Values estimated by a neural network for materials that may not exist

MnO16SrV4W (No. 13) was studied in ML-r2SCAN+U shifted to the HSE06 gap, where its direct absorption at 589 nm equals 0 per μm.
F3InMn (No. 2) was studied in ML-r2SCAN+U+rVV10 shifted to the HSE06 gap, where its direct absorption at 589 nm equals 0 per μm.
C12H14Cl2I4B2Pb (No. 14) was studied in ML-r2SCAN+rVV10 shifted to the HSE06 gap, where its direct absorption at 589 nm equals 0 per μm.
Within ML-r2SCAN+U shifted to the HSE06 gap, Cr2NiO24Ta6Tc3 (No. 1) is found to have a direct absorption at 589 nm of 2 per μm.
Within ML-r2SCAN+rVV10 shifted to the HSE06 gap, C19H13IN2O2 (No. 4) is found to have a direct absorption at 589 nm of 0 per μm.
In3La13O24 (No. 5) was studied in ML-r2SCAN shifted to the HSE06 gap, where its direct absorption at 589 nm equals 0 per μm.
Within ML-r2SCAN+U shifted to the HSE06 gap, BCoMg2O5 (No. 55) is found to have a direct absorption at 589 nm of 0 per μm.
Within ML-r2SCAN shifted to the HSE06 gap+SOC, Cl6MgNa4 (No. 63) is found to have a direct absorption at 589 nm of 0 per μm.
I6K3Y (No. 5) was studied in ML-r2SCAN+rVV10 shifted to the HSE06 gap, where its direct absorption at 589 nm equals 0 per μm.
Within ML-r2SCAN shifted to the HSE06 gap, O3SrZn2 (No. 164) is found to have a direct absorption at 589 nm of 0 per μm.
Co2F2OS (No. 12) was studied in ML-r2SCAN shifted to the HSE06 gap+SOC, where its direct absorption at 589 nm equals 4 per μm.
MgNa4O12U3 (No. 229) was studied in ML-r2SCAN shifted to the HSE06 gap, where its direct absorption at 589 nm equals 0 per μm.
Br2KO6Rb (No. 61) was studied in ML-r2SCAN shifted to the HSE06 gap, where its direct absorption at 589 nm equals 0 per μm.
Li5O32Sb16Sc2Ta (No. 21) was studied in ML-r2SCAN+rVV10 shifted to the HSE06 gap, where its direct absorption at 589 nm equals 0 per μm.
Lu3NdO24Sb4Sr8 (No. 2) was studied in ML-r2SCAN shifted to the HSE06 gap, where its direct absorption at 589 nm equals 0 per μm.
B2H8NaTl (No. 166) was studied in ML-r2SCAN shifted to the HSE06 gap, where its direct absorption at 589 nm equals 0 per μm.
Ag2K2S4Zr (No. 21) was studied in ML-r2SCAN+rVV10 shifted to the HSE06 gap, where its direct absorption at 589 nm equals 0 per μm.
Within ML-r2SCAN+U shifted to the HSE06 gap, CrFe3Ni2P6Se24 (No. 146) is found to have a direct absorption at 589 nm of 21 per μm.
O2H8BrN (C2/c) was studied in ML-r2SCAN+rVV10 shifted to the HSE06 gap, where its direct absorption at 589 nm equals 0 per μm.
Within ML-r2SCAN shifted to the HSE06 gap, Ba2Cu2HfS5 (No. 12) is found to have a direct absorption at 589 nm of 3 per μm.
Ga3AlN4 (Cm) was studied in ML-r2SCAN shifted to the HSE06 gap, where its direct absorption at 589 nm equals 0 per μm.
Within ML-r2SCAN shifted to the HSE06 gap, AtBa2Sb (No. 166) is found to have a direct absorption at 589 nm of 11 per μm.
Within ML-r2SCAN shifted to the HSE06 gap, CsILuO6Rb (No. 2) is found to have a direct absorption at 589 nm of 0 per μm.
AlKSTe (No. 24) was studied in ML-r2SCAN shifted to the HSE06 gap, where its direct absorption at 589 nm equals 0 per μm.